Learned estimates of DFT results for real and hypothetical materials (not first-principles results).

When Ta₆GeBi (space group No. 123) is calculated with ML-DFT (r2SCAN), the resistivity at 300 K is 74 μΩ cm. We ran ML-PBEsol with spin–orbit coupling on TaCoNiZn (space group F-43m) and found that its resistivity at 300 K is 45.4 μΩ cm. When CuCr2Te4 (space group Fd-3m) is calculated with ML-DFT (PBEsol), the resistivity at 300 K is 58 μΩ cm. We ran ML-DFT (r2SCAN) on the vanadium molybdenum silicide V₁₂MoSi₃ (space group No. 47) and found that its resistivity at 300 K is 105 μΩ cm. When the scandium niobium nitride Sc₆NbN₇ (space group No. 12) is calculated with ML-DFT (r2SCAN), the resistivity at 300 K is 23.9 μΩ cm. We ran ML-PBEsol with spin–orbit coupling on the zirconium indium sulfide Zr₅In₃S (space group No. 10) and found that its resistivity at 300 K is 118 μΩ cm. When Mg2B3C3 (space group P63/mcm) is calculated with ML-DFT (r2SCAN), the resistivity at 300 K is 21.0 μΩ cm. When SnIrO4 (space group I41md) is calculated with ML-DFT (PBEsol), the resistivity at 300 K is 38.2 μΩ cm. We ran ML-DFT (r2SCAN) on Mn₅Al₃VFe₄Co (space group No. 139) and found that its resistivity at 300 K is 46.1 μΩ cm. When Y2Pd3Zn8Al6 (space group R-3m) is calculated with ML-DFT (r2SCAN), the resistivity at 300 K is 19.1 μΩ cm. When the titanium nitride Ti₈N (space group No. 139) is calculated with ML-DFT (PBEsol), the resistivity at 300 K is 87 μΩ cm. When intermetallic Zr₆IrCd₂ (space group No. 189) is calculated with ML-PBEsol with spin–orbit coupling, the resistivity at 300 K is 94 μΩ cm. When Np₂ScTeS₂ (space group No. 74) is calculated with ML-DFT (r2SCAN), the resistivity at 300 K is 79 μΩ cm. We ran ML-DFT (r2SCAN) on intermetallic LiGa₇ (space group No. 166) and found that its resistivity at 300 K is 22.5 μΩ cm. We ran ML-DFT (r2SCAN) on YRhGaSb3 (space group Cm) and found that its resistivity at 300 K is 60 μΩ cm. We ran ML-DFT (r2SCAN) on rock-salt thorium monophosphide and found that its resistivity at 300 K is 13.4 μΩ cm. When SrPtGa (space group P213) is calculated with ML-PBEsol with spin–orbit coupling, the resistivity at 300 K is 39.3 μΩ cm. We ran ML-DFT (r2SCAN) on the indium tantalum nitride InTa₄N₃ (space group No. 194) and found that its resistivity at 300 K is 55 μΩ cm. When intermetallic La₃Cu₉Ga₂ (space group No. 71) is calculated with ML-DFT (r2SCAN), the resistivity at 300 K is 56 μΩ cm. When intermetallic CaScPtAl₃ (space group No. 187) is calculated with ML-DFT (r2SCAN), the resistivity at 300 K is 27.7 μΩ cm. When the aluminum antimonide Al₅Sb₃ (space group No. 193) is calculated with ML-DFT (r2SCAN), the resistivity at 300 K is 38.9 μΩ cm. We ran ML-PBEsol with spin–orbit coupling on ordered Cd₀.₅Hg₀.₅Co₃Ge₂ (space group No. 164) and found that its resistivity at 300 K is 17.9 μΩ cm. We ran ML-DFT (r2SCAN) on V2N (space group Fd-3m) and found that its resistivity at 300 K is 41.9 μΩ cm. When La5Zn (space group P4/mmm) is calculated with ML-PBEsol with spin–orbit coupling, the resistivity at 300 K is 101 μΩ cm. We ran ML-PBEsol with spin–orbit coupling on NiAg3 (space group Pm-3m) and found that its resistivity at 300 K is 3.96 μΩ cm. When intermetallic Sr₂Cu₃Zn₈In₆ (space group No. 166) is calculated with ML-DFT (r2SCAN), the resistivity at 300 K is 22.1 μΩ cm. We ran ML-DFT (r2SCAN) on intermetallic Li₃Ta₂In₂Re (space group No. 139) and found that its resistivity at 300 K is 35.2 μΩ cm. When Sc2GaN (space group R-3m) is calculated with ML-DFT (r2SCAN), the resistivity at 300 K is 32.3 μΩ cm. We ran ML-DFT (r2SCAN) on Ca6Cu2N (space group P21/c) and found that its resistivity at 300 K is 36.3 μΩ cm. We ran ML-DFT (r2SCAN) on the manganese germanide Mn₃Ge₂ (space group No. 127) and found that its resistivity at 300 K is 52 μΩ cm. We ran ML-PBEsol with spin–orbit coupling on intermetallic RuIn (space group No. 221) and found that its resistivity at 300 K is 10.4 μΩ cm. We ran ML-DFT (r2SCAN) on ordered Mg₁.₅Zn₁.₅Ga₄ (space group No. 71) and found that its resistivity at 300 K is 17.9 μΩ cm.